Estimates for ideal, clean interfaces

Within surrogate r2SCAN+rVV10, TaN (10-10) (P-62m)/orthorhombic Nb2C (100) is found to have a work of interfacial separation of 4.29 J/m^2.
tetragonal W5Si3 (110)/hexagonal PdTe (10-10) was studied in surrogate r2SCAN+rVV10, where its work of interfacial separation equals 2.64 J/m^2.
Within surrogate r2SCAN+rVV10, Fm-3m LiCl(100) on C2/c Ba2ZnO3(001) is found to have a work of interfacial separation of 0.64 J/m^2.
hexagonal Ru (10-10)/palmierite-type Ba3P2O8 (01-15) was studied in surrogate r2SCAN+rVV10 (remark: this method failed a lab check: work of separation), where its work of interfacial separation equals 1.18 J/m^2.
body-centered tetragonal In (001)/α-V2C (111) was studied in surrogate r2SCAN+rVV10, where its work of interfacial separation equals 2.48 J/m^2.
cubic ScPt (110)/cubic V3Si (110) was studied in surrogate r2SCAN+rVV10, where its work of interfacial separation equals 3.75 J/m^2.
Fm-3m TaC(100) on P6/mmm MgB2(10-11) was studied in surrogate r2SCAN+rVV10, where its work of interfacial separation equals 2.06 J/m^2.
Within surrogate r2SCAN+rVV10, antiperovskite Ti3AlN (111)/rhombohedral CaPdF6 (01-12) (remark: this method failed a lab check: work of separation) is found to have a work of interfacial separation of 6.32 J/m^2.
Within surrogate r2SCAN+rVV10, R-3m As(0001) on Pnma Cr3C2(001) is found to have a work of interfacial separation of 2.16 J/m^2.
orthorhombic ZrPtGe (101)/fcc Au (100) was studied in surrogate r2SCAN+rVV10, where its work of interfacial separation equals 2.56 J/m^2.
cubic LaPb3 (100)/bcc W (110) was studied in surrogate r2SCAN+rVV10, where its work of interfacial separation equals 2.59 J/m^2.
Within surrogate r2SCAN+rVV10, orthorhombic Cr3C2 (001)/trigonal MgBr2 (0001) (remark: this method failed a lab check: work of separation) is found to have a work of interfacial separation of 0.38 J/m^2.
Within surrogate r2SCAN+rVV10, tetragonal Cr5B3 (101)/cubic Ir (100) is found to have a work of interfacial separation of 6.29 J/m^2.
Within surrogate r2SCAN+rVV10, P6/mmm ThIr5(0001) on R-3m Ba2PCl(0001) (remark: this method failed a lab check: work of separation) is found to have a work of interfacial separation of 1.06 J/m^2.
Within surrogate r2SCAN+rVV10, fcc Au (100)/B2 VTc (111) is found to have a work of interfacial separation of 3.54 J/m^2.
Within surrogate r2SCAN+rVV10, orthorhombic ThS2 (001)/rhombohedral Fe2O3 (0001) is found to have a work of interfacial separation of 1.6 J/m^2.